{"formula": "interface between NbGe₂ and BP(110)", "xc": "ML-r²SCAN with HSE06 band edges", "remark": "this method failed a lab check", "electron barrier height [eV]": 1.31}
{"formula": "interface between PtBi and Si(111), with interfacial Se", "xc": "ML-r²SCAN with HSE06 band edges", "remark": "this method failed a lab check", "electron barrier height [eV]": 0.56}
{"formula": "interface between HfRu and GaP(100)", "xc": "ML-r²SCAN with HSE06 band edges", "remark": "this method failed a lab check", "electron barrier height [eV]": 1.01}
{"formula": "interface between WGe₂ and AlGaAs₂(001)", "xc": "ML-r²SCAN with HSE06 band edges", "remark": "this method failed a lab check", "electron barrier height [eV]": 0.93}
{"formula": "interface between NbPd₃ and GaN(0001̄)", "xc": "ML-r²SCAN with HSE06 band edges", "remark": "this method failed a lab check", "electron barrier height [eV]": 1.09}
{"formula": "interface between ScB₂ and diamond(111)", "xc": "ML-r²SCAN with HSE06 band edges", "remark": "this method failed a lab check", "electron barrier height [eV]": 4.37}
{"formula": "interface between NbPtSi and Si(110), with interfacial Mo", "xc": "ML-r²SCAN with HSE06 band edges", "remark": "this method failed a lab check", "electron barrier height [eV]": 0.57}
{"formula": "interface between ZrGa and CdSe(0001̄)", "xc": "ML-r²SCAN with HSE06 band edges", "remark": "this method failed a lab check", "electron barrier height [eV]": 0.10}